Predictions of a model fitted to DFT (not simulated directly).

compound & symmetry & method & highest polar longitudinal frequency [cm-1] \\
\hline
Na$_{5}$Li$_{2}$Zr$_{2}$VS$_{10}$ & P2$_{1}$/m & ML-r2SCAN+rVV10 and r2SCAN & 422 \\